orthorhombic O5PSb (space group Pnma); ML-r²SCAN; electron Frohlich coupling: 2.09
orthorhombic GaInP2S8 (space group P222); ML-r2SCAN+rVV10 and r2SCAN; electron Frohlich coupling: 2.88
rhombohedral InPSe2Zn2 (space group R3m); ML-r²SCAN; electron Frohlich coupling: 0.279
orthorhombic CNSeTl (space group Pbcm); ML-r²SCAN; electron Frohlich coupling: 3.15
orthorhombic FHgSSr (space group Cmme); ML-r²SCAN; electron Frohlich coupling: 2.30
triclinic Ca2ClFr4O10Pb2Ta (space group P-1); ML-r²SCAN; electron Frohlich coupling: 2.64
Ca3WN4 (space group Pmn21); ML-r²SCAN; electron Frohlich coupling: 2.19
Rb3GaO3 (space group C2/m); ML-r²SCAN; electron Frohlich coupling: 3.07
Re3Se4F (space group P-1); ML-r²SCAN; electron Frohlich coupling: 0.363
triclinic F9NaRaSc2 (space group P-1); ML-r²SCAN; electron Frohlich coupling: 17.4
cubic Bi7GeIrO8 (space group F-43m); ML-r²SCAN; electron Frohlich coupling: 1.01
Sr2YGaS5 (space group Cmc21); ML-r²SCAN; electron Frohlich coupling: 1.52
triclinic As2Fe5O20V3 (space group P1); ML-r²SCAN; electron Frohlich coupling: 4.8
orthorhombic CaMgO5Y2 (space group Immm); ML-r²SCAN; electron Frohlich coupling: 2.96
tetragonal In7Sb8Sc (space group P-4n2); ML-r2SCAN+rVV10 and r2SCAN; electron Frohlich coupling: 0.068
PdTiNi2Bi2 (space group I-42d); ML-r²SCAN; electron Frohlich coupling: 0.196